# Output of a DFT surrogate for known or invented materials (not simulated directly)

Formula	Symmetry	Functional	Valence-band hole effective mass [mₑ]
Ge2As2S7	C2	ML-r²SCAN	2.03
MgRuO(BO3)	Pmc21	ML-r²SCAN	4.4
Cs3Tl2ScO6 (cesium thallium scandium oxide)	C2/m	ML-r²SCAN	2.56
AgZnPO4	P21	ML-r²SCAN	5.2